Machine-learning estimates, not calculations

surrogate r2SCAN+rVV10 run on interface between Pd(001) and W-terminated WC(0001) (tungsten carbide type) (remark: this method has passed no lab check, and failed one on pairs that react) finished: ideal work of separation = 5.46 J/m²
surrogate r2SCAN+rVV10 run on CaO(100) (Fm-3m) on Cu₂CdSnS₄(001) (I-42m) finished: ideal work of separation = 0.64 J/m²